Task: estimate the ML-r2SCAN+rVV10 result for the Cs2TlPaS4(100) surface in P2/m.
Answer: surface energy 0.26 J/m2

Task: estimate the ML-r2SCAN with HSE06 band edges result for the InP(110)–Ag3Sb interface (remark: this method failed a lab check).
Answer: electron barrier 0.49 eV

Q: What does ML-r2SCAN+rVV10 with HSE06 band edges give for Cmme Pb2OClF(010) on a P41212 TeO2(100) substrate?
A: The valence offset (film less substrate) is -0.39 eV.

Q: What does ML-r²SCAN give for ScIrMgIn in F-43m?
A: The estimated band gap is 0.00 eV.

Q: What does ML-r2SCAN+rVV10 give for GeV2O7 in P21/c?
A: The estimated band gap is 2.71 eV.

Q: What does ML-HSE give for Cs2Na3Tl9In8Br26 in P1?
A: The estimated band gap is 2.70 eV.

Task: estimate the ML-r²SCAN result for the (110) surface of Mn2FeBe in Imm2.
Answer: work function 4.48 eV

Task: estimate the ML-r²SCAN result for the Al2Re9Ru(10-1) surface in P2/m.
Answer: surface energy 2.95 J/m2

Q: What does ML-r2SCAN with HSE06 band edges give for the H-terminated diamond(111)–TiCr2 interface (remark: this method failed a lab check)?
A: The electron barrier is 4.24 eV.

Q: What does ML-r2SCANh give for Li2GaAlO4 in P2/m?
A: The static dielectric constant is 12.7.

Q: What does an ML model of the study of adsorption in HSE06+D4 (starting from r2SCAN's structures) give for the (012) surface of Mo3CoP4 in Pmn21?
A: The adsorption energy of H by HSE06+D4 is -0.86 eV.

Task: estimate the ML-r2SCAN+rVV10 result for the I4/mmm In(110)/I4/mcm CuAl2(101) interface (remark: this method failed a lab check).
Answer: work of separation 1.52 J/m²

Task: estimate the ML-r2SCAN+rVV10 with HSE06 band edges result for monolayer WSe2 on Cr(110) (remark: this method failed a lab check).
Answer: electron barrier 0.79 eV

Q: What does ML-r²SCAN give for ZrMn3B2 in P6/mmm?
A: The bulk modulus is 182 GPa.

Task: estimate the ML-r2SCAN with HSE06 band edges result for the Si(111)–Hf5Si3 interface, with C segregation (remark: this method failed a lab check).
Answer: electron barrier 0.47 eV

Q: What does ML-r²SCAN give for Li2TiMgS4 in P2/m?
A: The hole mass is 0.69 m_e.

Task: estimate the ML-r²SCAN result for amorphous Al2O3 covered by Cu3Cd (remark: a learned potential made the glass).
Answer: unrelaxed work of separation 0.75 J/m²

Q: What does ML-r2SCAN+rVV10 with HSE06 band edges give for Fm-3m Rb2Se(111) on a Pbcn MgNb2O6(100) substrate?
A: The valence offset (film less substrate) is 2.51 eV.

Q: What does ML-r²SCAN give for a dilute Ba solute in fcc Cu?
A: The heat of solution from its element is 4.31 eV.

Task: estimate the ML model of a dielectric-dependent hybrid with spin–orbit coupling result for KTaO3/CaZrxTi1−xO3 (x = 0.5) on a (001) SrTiO3 substrate (remark: this method failed a lab check).
Answer: electron barrier from the first layer into the second 1.01 eV

Q: What does ML-r²SCAN give for Nb solute in Mo at 450 K?
A: The free energy of segregation to grain boundaries is -0.16 eV.

Q: What does ML-r2SCAN+U give for DyV(TeO4)2 in C2 (at 300 kelvin)?
A: The isotopically pure lattice thermal conductivity is 1.79 W/(m K).

Q: What does ML-r²SCAN give for the Si(100)–Sc5Si3 interface, with Al segregation?
A: The interface energy is 0.75 J/m².

Task: estimate the ML-HSE06 with spin–orbit coupling result for In0.25Al0.4375Ga0.3125N/ZnO on GaN(0001) (remark: this method failed a lab check).
Answer: electron barrier from the first layer into the second -0.19 eV